{"compound": "Zr3Ba20O26", "space_group": "R3c", "method": "ML-DD-r²SCANH with spin-orbit coupling", "estimated bandgap [eV]": 5.1}
{"compound": "AlCu2Li4Si2BS10", "space_group": "P2221", "method": "ML-HSE06", "estimated bandgap [eV]": 3.6}
{"compound": "LaAl3O6", "space_group": "Cmmm", "method": "ML-evGW0", "estimated bandgap [eV]": 6.4}
{"compound": "K3Sb2Cl9", "space_group": "Pnma", "method": "ML-DD-RSH-CAM with r²SCAN's spin-orbit coupling", "estimated bandgap [eV]": 4.7}
{"compound": "Ru3AgSr4O12", "space_group": "P2/m", "method": "ML-HSE06", "estimated bandgap [eV]": 1.7}
{"compound": "Cu2KSe3", "space_group": "Cmcm", "method": "ML-HSE06", "estimated bandgap [eV]": 0.0}
{"compound": "K2Mg2(SO4)3", "space_group": "P213", "method": "ML-HSE06", "estimated bandgap [eV]": 7.7}
{"compound": "ZnHg2Se2S", "space_group": "Cmc21", "method": "ML-DD-r²SCANH with spin-orbit coupling", "estimated bandgap [eV]": 0.8}
{"compound": "MnFePo2", "space_group": "Pccm", "method": "ML-HSE06", "estimated bandgap [eV]": 1.2}
{"compound": "Cd3AsCl3", "space_group": "R3m", "method": "ML-HSE06", "estimated bandgap [eV]": 2.2}
{"compound": "Zn3InP3", "space_group": "P63/mmc", "method": "ML-HSE06", "estimated bandgap [eV]": 0.5}
{"compound": "NiCo7FeS8", "space_group": "I422", "method": "ML-HSE06", "estimated bandgap [eV]": 0.1}